Estimates for ideal, clean interfaces

## Fd-3m MgCu2(111)/P6_3/mmc TaS2(0001)
ML-predicted r2SCAN+rVV10 results
work per unit area to separate the interface into two free surfaces: 1.93 J m⁻²

## Fm-3m Pt(100)/R3c ZnSnO3(11-20)
ML-predicted r2SCAN+rVV10 results
remark: this method failed a lab check: work of separation
work per unit area to separate the interface into two free surfaces: 1.86 J m⁻²

## Pd2Si(10−11) (Fe2P type)–Sb(0001) interface
ML-predicted r2SCAN+rVV10 results
remark: this method has passed no lab check, and failed one on pairs that react
reversible work per unit area to separate the interface into two free surfaces: 1.18 J m⁻²

## C2/m Pt3Si(11-1)/P3_121 GeO2(10-10)
ML-predicted r2SCAN+rVV10 results
remark: this method failed a lab check: work of separation
work per unit area to separate the interface into two free surfaces: 2.71 J m⁻²

## Pm-3m TaIr3(110)/Pbam Bi2Al4O9(010)
ML-predicted r2SCAN+rVV10 results
remark: this method failed a lab check: work of separation
work per unit area to separate the interface into two free surfaces: 1.78 J m⁻²

## Pm-3m RuAl(110) on P4/mmm CuAu(110)
ML-predicted r2SCAN+rVV10 results
work per unit area to separate the interface into two free surfaces: 3.43 J m⁻²

## N-ended TaN(0001) (tungsten carbide structure)–Tl(0001) interface
ML-predicted r2SCAN+rVV10 results
remark: this method has passed no lab check, and failed one on pairs that react
reversible work per unit area to separate the interface into two free surfaces: 1.61 J m⁻²

## Ibam Ti6Ge5(011) on F-43m BeTe(110)
ML-predicted r2SCAN+rVV10 results
remark: this method failed a lab check: work of separation
work per unit area to separate the interface into two free surfaces: 1.3 J m⁻²

## Pm-3m LuPd(100)/I4/mcm Ta2Ni(110)
ML-predicted r2SCAN+rVV10 results
work per unit area to separate the interface into two free surfaces: 3.88 J m⁻²

## Pm-3m YPt3(100)/P6/mmm NbB2(11-20)
ML-predicted r2SCAN+rVV10 results
work per unit area to separate the interface into two free surfaces: 4.47 J m⁻²

## Cmcm TiSi2(021)/Fm-3m Cu(110)
ML-predicted r2SCAN+rVV10 results
work per unit area to separate the interface into two free surfaces: 2.88 J m⁻²

## SnO2-ended BaSnO3(001) (cubic perovskite type)–Al3Sc(111) interface
ML-predicted r2SCAN+rVV10 results
remark: this method failed a lab check: a work of adhesion's change between two substrates
reversible work per unit area to separate the interface into two free surfaces: 2.19 J m⁻²

## P4_2/ncm AuBr(001)/Cmce Ba2PdF6(100)
ML-predicted r2SCAN+rVV10 results
work per unit area to separate the interface into two free surfaces: 0.17 J m⁻²

## Pm-3m K3AuO(110)/F-43m SiC(110)
ML-predicted r2SCAN+rVV10 results
work per unit area to separate the interface into two free surfaces: 1.83 J m⁻²

## B-ended MgB2(10−14) (aluminium diboride type)–K(110) interface
ML-predicted r2SCAN+rVV10 results
remark: this method has passed no lab check, and failed one on pairs that react
reversible work per unit area to separate the interface into two free surfaces: 1.01 J m⁻²

## Pm-3m MgPd(110) on P-3m1 Ti2O(10-10)
ML-predicted r2SCAN+rVV10 results
work per unit area to separate the interface into two free surfaces: 3.17 J m⁻²